In place of calculations or measurements, all entries below give a machine-learned model's estimate of what the named method would yield. Some random noise has been added.

We consider YOF (0001) (rhombohedral oxyfluoride structure) covered first with a sheet density of 1.2e15 fluorine atoms per cm² and then with Bi (0001) (remark: this method failed a lab check: a work of adhesion's change between two substrates), for which the ML-r2SCAN+rVV10 relaxed work of separation is about 0.43 J/m2.
Within the ML-r2SCAN+rVV10 approximation, the interfacial work of separation for Sr-terminated SrVO$_3$ (001) (cubic perovskite structure) covered first with nitrogen at a coverage of 0.38 ML and then with Ga (010) (remark: this method has passed no lab check, and failed one on pairs that react) takes the value 1.1 J/m2.
[ML-r2SCAN+rVV10] The relaxed film-substrate work of separation for the Nb (110)/Ti$_2$N (111) (anti-rutile structure) interface with 4.7e14 chlorine atoms per square centimetre (remark: this method has passed no lab check, and failed one on pairs that react) is 0.8 J/m2.
The table lists the ML-DFT-r2SCAN relaxed work of separation (cost per unit area of detaching the film, with the impurity on the more favourable face) for Ta$_2$C (01$\bar{1}$2) (anti-CdI2 structure) covered first with fluorine at a coverage of 0.38 ML and then with TiAl (101) (remark: not checked against measurements) as 1.34 J/m2.
Method: ML-DFT-r2SCAN; property: work of separation (relaxed, with the impurity staying on whichever surface gives the lower energy); structure: an overlayer of Cu (111) on LiNbO$_3$ (11$\bar{2}$0) (lithium niobate structure) with 1/3 ML of silicon at the buried interface (remark: not checked against measurements); value: about 0.82 J/m2.
For the CuAu (101)-on-V$_2$C (110) (ζ-Fe2N structure) interface carrying boron at a dose of 1.2e15 cm^-2 (remark: not checked against measurements), the relaxed work of separation expected from ML-DFT-r2SCAN is 2.2 J/m2.
